Estimates for ideal, clean interfaces

ZrO2(110) [Pca21] with a HfO2(110) [Fm-3m] overlayer was studied in ML-predicted r²SCAN+rVV10, where its work per unit area to separate the interface into two free surfaces equals 3.77 J/m^2.